Estimated by a model fitted to DFT

[ML-estimated r2SCAN+rVV10] TaNi₃ (010)/NiAl (110) interface: work per unit area to separate the interface into two free surfaces = 4.09 J/m^2
[ML-estimated r2SCAN+rVV10] ScSi (010)/Bi₄Se₃ (0001) interface: work per unit area to separate the interface into two free surfaces = 1.19 J/m^2
[ML-estimated r2SCAN+rVV10] MgO (100)/LiO (10-10) interface: work per unit area to separate the interface into two free surfaces = 1.01 J/m^2
[ML-estimated r2SCAN+rVV10] MgSe₂ (100)/BPO₄ (100) interface: work per unit area to separate the interface into two free surfaces = 0.37 J/m^2
[ML-estimated r2SCAN+rVV10] fluorite-type ThO₂ (111)–Pd (001) interface (remark: this method failed a lab check: a work of adhesion's change between two substrates): reversible work per unit area to separate the interface into two free surfaces = 1.37 J/m^2
[ML-estimated r2SCAN+rVV10] Fd-3m ScNi2(110) on P42/mnm MnF2(100) (remark: this method failed a lab check: work of separation): work per unit area to separate the interface into two free surfaces = 2.24 J/m^2
[ML-estimated r2SCAN+rVV10] Pm-3m ScPd3(111) on R-3c RhF3(0001) (remark: this method failed a lab check: work of separation): work per unit area to separate the interface into two free surfaces = 3.17 J/m^2
[ML-estimated r2SCAN+rVV10] TiSi₂ (111) (Fddd)/GdSb (100) interface: work per unit area to separate the interface into two free surfaces = 1.48 J/m^2
[ML-estimated r2SCAN+rVV10] I41/a CaWO4(112) on P41212 TeO2(110): work per unit area to separate the interface into two free surfaces = 0.75 J/m^2
[ML-estimated r2SCAN+rVV10] HoRh (111)/Ni₃Si (110) interface: work per unit area to separate the interface into two free surfaces = 3.89 J/m^2
[ML-estimated r2SCAN+rVV10] IrGe (011)/TaB (010) interface: work per unit area to separate the interface into two free surfaces = 4.21 J/m^2
[ML-estimated r2SCAN+rVV10] P4/mmm CuAu(110) on Pm-3m CuAu3(100): work per unit area to separate the interface into two free surfaces = 2.86 J/m^2
[ML-estimated r2SCAN+rVV10] Fm-3m Ni(100) on P4/nmm BiOBr(001) (remark: this method failed a lab check: work of separation): work per unit area to separate the interface into two free surfaces = 0.8 J/m^2
[ML-estimated r2SCAN+rVV10] R-3 BiI3(0001) on I41/amd CaCrO4(100): work per unit area to separate the interface into two free surfaces = 0.25 J/m^2
[ML-estimated r2SCAN+rVV10] Ti₂GaN (0001)/Fe₃Al₂Si₄ (001) interface: work per unit area to separate the interface into two free surfaces = 4.22 J/m^2
[ML-estimated r2SCAN+rVV10] P6/mmm BaAg5(0001) on Pm-3m BaSnO3(110) (remark: this method failed a lab check: work of separation): work per unit area to separate the interface into two free surfaces = 1.5 J/m^2
[ML-estimated r2SCAN+rVV10] MnP-type PtSi (210)–Au (001) interface (remark: this method has passed no lab check, and failed one on pairs that react): reversible work per unit area to separate the interface into two free surfaces = 2.34 J/m^2
[ML-estimated r2SCAN+rVV10] VH₂ (110)/c-BN (110) interface (remark: this method failed a lab check: work of separation): work per unit area to separate the interface into two free surfaces = 1.67 J/m^2
[ML-estimated r2SCAN+rVV10] NiSi₂ (110)/Pt₃Ge (112) interface: work per unit area to separate the interface into two free surfaces = 3.44 J/m^2
[ML-estimated r2SCAN+rVV10] RuO₂ (101)/MgBe₂N₂ (10-11) interface (remark: this method failed a lab check: work of separation): work per unit area to separate the interface into two free surfaces = 1.51 J/m^2
[ML-estimated r2SCAN+rVV10] ZnRh₂O₄ (110)/cubic CdS (110) interface: work per unit area to separate the interface into two free surfaces = 1.88 J/m^2
[ML-estimated r2SCAN+rVV10] matlockite-type LaOCl (001)–Cd (0001) interface (remark: this method failed a lab check: a work of adhesion's change between two substrates): reversible work per unit area to separate the interface into two free surfaces = 0.34 J/m^2
[ML-estimated r2SCAN+rVV10] Cr (110)/hexagonal NbN (10-10) interface: work per unit area to separate the interface into two free surfaces = 4.32 J/m^2
[ML-estimated r2SCAN+rVV10] P-3m1 BaMg2Sb2(10-11) on P4/nmm BaHI(001): work per unit area to separate the interface into two free surfaces = 0.27 J/m^2